Surrogate-model predictions

With surrogate HSE, we obtain for substitutional As on the Al site paired with substitutional C on the O site in theta-aluminium oxide in C2/m a binding energy (positive if they attract) (between neutral defects) of 2.57 eV.

Calculations on substitutional Ba on the B site paired with substitutional C on the N site in h-boron nitride in P6$_3$/mmc with ML-predicted HSE yield a binding energy (positive if they attract) (Ba_B(-1) + C_N(0) → Ba_B–C_N(-1)) of 0.69 eV.

With estimated HSE, we obtain for substitutional Ag on the Hf site paired with substitutional Sr on the Hf site in baddeleyite-type hafnium dioxide a binding energy (positive if they attract) (between neutral defects) of 1.19 eV.

With estimated HSE, we obtain for Pd on Si's site next to interstitial Fe in diamond cubic Si in Fd-3m a binding energy (positive if they attract) (Pd_Si(0) + Fe_i(+1) → Pd_Si–Fe_i(+1)) of 0.71 eV.

With ML-predicted HSE, we obtain for Mg on a lattice site paired with Pd on a lattice site in cubic diamond (carbon) a binding energy (positive if they attract) (Mg_C(-2) + Pd_C(0) → Mg_C–Pd_C(-2)) of 3.17 eV.

Calculations on substitutional Nb on the Y site paired with an interstitial vanadium atom in C-type yttrium(III) oxide with surrogate HSE yield a binding energy (positive if they attract) (Nb_Y(+2) + vanadium_i(+1) → Nb_Y–vanadium_i(+3)) of 0.01 eV.

With ML-estimated HSE, we obtain for substitutional Ge on the Hf site paired with substitutional W on the Hf site in monoclinic ordered Hf$_{0.5}$Zr$_{0.5}$O$_2$ in Pc (chemically ordered alloy) a binding energy (positive if they attract) (Fermi level at mid-gap) of 0.47 eV.

With ML-HSE, we obtain for substitutional Mg on the Si site paired with an O-on-Si antisite defect in alpha-quartz silicon dioxide a binding energy (positive if they attract) (Fermi level at the conduction band's bottom) of -1.46 eV.

Calculations on substitutional Mg on the Si site paired with substitutional Na on the Si site in beta-silicon nitride with ML-estimated HSE yield a binding energy (positive if they attract) (Fermi level at the valence band's top) of 2.02 eV.

With ML-predicted HSE, we obtain for substitutional Fe on the Si site paired with a Hf-on-O antisite defect in hafnon (hafnium orthosilicate) a binding energy (positive if they attract) (between neutral defects) of 6.03 eV.

Calculations on substitutional Ti on the Zr site paired with substitutional Ti on the Zr site in monoclinic zirconium oxide in P2$_1$/c with ML-HSE yield a binding energy (positive if they attract) (Ti_Zr(-1) + Ti_Zr(-1) → Ti_Zr–Ti_Zr(-2)) of -0.11 eV.

With ML-estimated HSE, we obtain for Sc on Ga's site next to Sr on Ga's site in beta-Ga2O3 in C2/m a binding energy (positive if they attract) (Sc_Ga(0) + Sr_Ga(+1) → Sc_Ga–Sr_Ga(+1)) of 0.16 eV.

Calculations on Mn on Ca's site next to O on F's site in CaF2 in Fm-3m with estimated HSE yield a binding energy (positive if they attract) (Mn_Ca(0) + O_F(0) → Mn_Ca–O_F(0)) of 0.96 eV.

With ML-HSE, we obtain for Be on Al's site next to interstitial Fe in wurtzite AlN in P63mc a binding energy (positive if they attract) (between neutral defects) of 3.71 eV.

With estimated HSE, we obtain for substitutional Be on the In site paired with substitutional W on the In site in bixbyite indium sesquioxide in Ia$\bar{3}$ a binding energy (positive if they attract) (between neutral defects) of 2.91 eV.

With ML-predicted HSE, we obtain for substitutional F on the N site paired with substitutional Ti on the Ga site in wurtzite gallium(III) nitride a binding energy (positive if they attract) (between neutral defects) of 0.62 eV.